Estimated by a model fitted to DFT

1. 4H-SiC, titanium–nitrogen complex (Ti(C)–Nᵢ): ML-estimated hybrid DFT (HSE06) binding energy of the complex for Ti(C)⁰ + Nᵢ⁻ ⇌ (Ti(C)-Nᵢ)⁻ (isolated defects minus complex) 0.81 eV
2. diamond cubic Si in Fd-3m, chromium–manganese complex (Crᵢ–Mnᵢ): surrogate hybrid DFT (HSE06) binding energy of the complex for E_F at the VBM (isolated defects minus complex) -0.06 eV
3. monoclinic HfO₂, oxygen self-interstitial adjacent to vanadium at an interstitial site: ML-predicted hybrid DFT (HSE06) binding energy of the complex for neutral defects (isolated defects minus complex) 3.85 eV